Estimates for ideal, clean interfaces

Fm-3m Pt(110) on P63mc CuI(0001)B | estimated r2SCAN+rVV10 (remark: this method failed a lab check: work of separation) | work of separation 1.44 J/m^2
hexagonal Hf$_{3}$Al$_{3}$C$_{5}$(0001) on orthorhombic Ba$_{3}$P$_{4}$(100) | estimated r2SCAN+rVV10 (remark: this method failed a lab check: work of separation) | work of separation 1.62 J/m^2